ML-HSE predicts that amorphous Ge83Sc17 oxynitride with 19% N (remark: a learned potential made the glass) has a predicted Eg including tail states of 3.82 eV.
ML-r2SCAN+D3 gives amorphous Se54Ga17Te15Si14 (remark: a learned potential made the glass) a predicted energy gap excluding band tails of 1.57 eV.
ML-HSE gives amorphous Ge44Ga16S40 (remark: a learned potential made the glass) a predicted energy gap excluding band tails of 1.88 eV.
ML-r²SCAN gives amorphous Si53Sr36Al11 oxide (remark: a learned potential made the glass) a predicted Eg including tail states of 4.33 eV.
ML-HSE predicts that amorphous Sb62Ti21Sc17 oxynitride with 10% N (remark: a learned potential made the glass) has a predicted Eg including tail states of 3.26 eV.
ML-HSE gives amorphous MgO-SiO2-Al2O3-Ta2O5 (38.9 mol% SiO2, 6.1 mol% Al2O3 and 5 mol% Ta2O5, balance MgO) (remark: a learned potential made the glass) a predicted Eg including tail states of 5.34 eV.
ML-HSE gives amorphous Si25Sb12Se54Te9 (remark: a learned potential made the glass) a predicted energy gap excluding band tails of 2.43 eV.
ML-r²SCAN predicts that amorphous SiO2-MgO-Ta2O5 (46.6 mol% MgO and 3.6 mol% Ta2O5, balance SiO2) (remark: a learned potential made the glass) has a predicted Eg including tail states of 4.25 eV.
ML-HSE gives amorphous TiO2-La2O3-Ta2O5 (24.5 mol% La2O3 and 7.9 mol% Ta2O5, balance TiO2) (remark: a learned potential made the glass) a predicted Eg including tail states of 4.45 eV.
ML-HSE gives amorphous TiO2-SiO2-MgO (30 mol% SiO2 and 25 mol% MgO, balance TiO2) (remark: a learned potential made the glass) a predicted Eg including tail states of 4.29 eV.
ML-HSE gives amorphous Ga0.94Sc0.06OxNy (N/(N+O) = 0.33) (remark: a learned potential made the glass) a predicted Eg including tail states of 3.20 eV.
ML-HSE predicts that amorphous Te67Sb14Ga11Si8 (remark: a learned potential made the glass) has a predicted energy gap excluding band tails of 1.40 eV.
ML-r²SCAN predicts that amorphous Y2O3/TiO2/La2O3-doped SiO2 (12.1 mol% Y2O3, 6.9 mol% TiO2 and 2.9 mol% La2O3) (remark: a learned potential made the glass) has a predicted Eg including tail states of 3.67 eV.
ML-r2SCAN+D3 predicts that amorphous Ge55Si29As9Te7 (remark: a learned potential made the glass) has a predicted energy gap excluding band tails of 1.39 eV.
ML-HSE gives amorphous Si80Sc20 oxide (remark: a learned potential made the glass) a predicted Eg including tail states of 5.77 eV.
ML-r²SCAN predicts that amorphous Si0.53Sc0.24Y0.23OxNy (N/(N+O) = 0.25) (remark: a learned potential made the glass) has a predicted Eg including tail states of 3.45 eV.
ML-HSE gives amorphous Y2O3-SiO2-Al2O3-TiO2 (26.9 mol% SiO2, 5 mol% TiO2 and 4.2 mol% Al2O3, balance Y2O3) (remark: a learned potential made the glass) a predicted Eg including tail states of 4.97 eV.
ML-r²SCAN predicts that amorphous SiO2-La2O3-Al2O3 (28 mol% La2O3 and 5.3 mol% Al2O3, balance SiO2) (remark: a learned potential made the glass) has a predicted Eg including tail states of 4.54 eV.
ML-HSE predicts that amorphous Cd64Al23Sr13 oxynitride with 8% N (remark: a learned potential made the glass) has a predicted Eg including tail states of 3.08 eV.
ML-HSE predicts that amorphous Se64Sb18Si9Te9 (remark: a learned potential made the glass) has a predicted energy gap excluding band tails of 1.77 eV.
ML-HSE gives amorphous Te35Al19Sb6Se25S15 (remark: a learned potential made the glass) a predicted energy gap excluding band tails of 1.61 eV.
ML-HSE predicts that amorphous Si0.54Sc0.28Y0.18OxNy (N/(N+O) = 0.21) (remark: a learned potential made the glass) has a predicted Eg including tail states of 4.53 eV.
ML-r²SCAN gives amorphous Si42Mg31Al27 oxide (remark: a learned potential made the glass) a predicted Eg including tail states of 4.26 eV.
ML-HSE predicts that amorphous S74Sb19Ga7 (remark: a learned potential made the glass) has a predicted energy gap excluding band tails of 1.92 eV.
ML-r2SCAN+D3 gives amorphous Se56Si20S16Ge8 (remark: a learned potential made the glass) a predicted energy gap excluding band tails of 2.12 eV.
ML-r²SCAN gives amorphous Si85Mg10Al5 oxide (remark: a learned potential made the glass) a predicted Eg including tail states of 4.79 eV.
ML-r2SCAN+D3 gives amorphous Se36Ge30Te22Si12 (remark: a learned potential made the glass) a predicted energy gap excluding band tails of 1.39 eV.
ML-r2SCAN+D3 predicts that amorphous As40Ga8Se44Si8 (remark: a learned potential made the glass) has a predicted energy gap excluding band tails of 1.64 eV.
ML-HSE predicts that amorphous Al52Mg27As11Ti10 oxide (remark: a learned potential made the glass) has a predicted Eg including tail states of 4.67 eV.
ML-r²SCAN predicts that amorphous Si0.73La0.16Ti0.11OxNy (N/(N+O) = 0.15) (remark: a learned potential made the glass) has a predicted Eg including tail states of 2.59 eV.
ML-HSE gives amorphous S54Ge33As13 (remark: a learned potential made the glass) a predicted energy gap excluding band tails of 2.43 eV.
ML-r2SCAN+D3 predicts that amorphous S57Se17Ge15Si7Sb4 (remark: a learned potential made the glass) has a predicted energy gap excluding band tails of 2.19 eV.